Machine-learning estimates for known or invented materials (not calculations):

At the ML-r²SCAN+rVV10 level, the Ca_Mg + Mg_Ca antisite pair in MgCa3Te4 [P-43m, no. 215] (charge: 0) shows a close anti-site pair energy of 0.48 eV.
According to ML-HSE06 + SOC, the GaAsP (P content 75%)/In0.25Al0.75As0.3125P0.6875 heterojunction, coherently strained to (001)-oriented GaAs (remark: this method failed a lab check) has an E_v(GaAs0.25P0.75) - E_v(In0.25Al0.75As0.3125P0.6875) of 0.49 eV.
According to ML-r²SCAN+rVV10, the Cu2SiSe3 (010)/Ba2PdF6 (100) interface (remark: this method failed a lab check) has an ideal work of separation of 0.86 J m⁻².
According to ML-r²SCAN+rVV10 with HSE06 band edges, a Bi atom occupying a Se lattice site (BiSe) in ordered ZnTe0.5Se0.5 [P-4m2, no. 115] (under the most favorable growth conditions for the defect) (remark: further charges may be stable) has a defect formation energy E^f for a mid-gap Fermi level of 1.08 eV.
At the ML-GGA-PBEsol level, GdHf2Si3Ni3 [Amm2, no. 38] shows an intrinsic resistivity at 300 K of 49 uOhm cm.
At the ML-r²SCAN+rVV10 level, monolayer MoSi2N4 in contact with ZrSiS shows an unrelaxed W_sep of 0.32 J m⁻².
According to ML-HSE06 + SOC, the AlAsP (P content 93.75%)/AlAsP (P content 12.5%) heterojunction, coherently strained to (001)-oriented GaP (remark: this method failed a lab check) has an E_c(AlAs0.875P0.125) - E_c(AlAs0.0625P0.9375) of 0.08 eV.
According to ML-r²SCAN+rVV10, bilayer FeTe (remark: this method failed a lab check) has a W_sep of 0.324 J m⁻².